Rough figures, taken from calculations and perturbed at random

We ran approximate HSE06 on aluminum in place of one silicon atom in 4H-SiC (P63mc) and found that its thermodynamic 0/-1 level above the valence band is 0 eV.